Estimates from a network trained on simulations for known or invented materials (not calculations).

Compound	Space group	Case	Theory	Lattice thermal conductivity (kL) [W/m-K]
Ra2MnWO6	Pmmm	at a temperature of 300 K	ML-r²SCAN+U	3.46
Nb2Pt2InBi	I-42d	at a temperature of 300 K	ML-r2SCAN meta-GGA	10.4
SrCa5S6	C2/m	at a temperature of 300 K	ML-r²SCAN+rVV10	10.5
Cu2S2O8	R3	at a temperature of 300 K	ML-r2SCAN meta-GGA	1.57
Pr3Si2O7Br3	Cmc21	at 300 K	ML-r2SCAN meta-GGA	1.17
ZnGa2Te4	P4/nbm	at 300 K	ML-r²SCAN+rVV10	4.5
Er3Ta4Os2O15	C2/c	at a temperature of 300 K	ML-r²SCAN+U	4.7
CaAl2O4	Cc	at a temperature of 300 K	ML-r2SCAN meta-GGA	3.8